Q: What does ML-DFT-r2SCAN give for Al2Zn2Ag3Te3 (R-3)?
A: The universal elastic anisotropy index is 1.3.

Task: estimate the ML-DFT-r2SCAN result for Ca1 Fe1 In1 (Pbam).
Answer: universal elastic anisotropy index 0.6

Q: What does ML-DFT-r2SCAN give for Cu2 Pr2 Pt3 Rh4 Si9 Zn6 (P3m1)?
A: The universal elastic anisotropy index is 0.28.

Q: What does ML-DFT-r2SCAN give for Pt1 Th2 (P2/m)?
A: The universal elastic anisotropy index is 0.6.

Task: estimate the ML-DFT-r2SCAN result for Ag4 O4 Se1 Te1 (P2_13).
Answer: universal elastic anisotropy index 0.16

Task: estimate the ML-r2SCAN+U result for Ni1 O4 Pr2 (I4/mmm).
Answer: universal elastic anisotropy index 0.4

Q: What does ML-DFT-r2SCAN give for Pd1 S2 Se1 Y4 (P2/m)?
A: The universal elastic anisotropy index is 0.9.

Q: What does ML-r2SCAN+U give for Ce3Fe2NiO9 (P-3m1)?
A: The universal elastic anisotropy index is 0.10.